| compound | symmetry | theory | Drude plasma frequency [eV] |
|---|---|---|---|
| W$_{3}$Ru$_{3}$Cd | P-3m1 | ML-DFT (r2SCAN) | 3.91 |
| Ca$_{2}$Bi$_{3}$Mg$_{3}$ | Immm | ML-DFT (r2SCAN) | 2.30 |
| Ca$_{3}$Sc$_{2}$Ag$_{4}$ | C2/m | ML-DFT (r2SCAN) | 2.58 |
| ScCr$_{2}$Zn | Pmma | ML-DFT (r2SCAN) | 2.71 |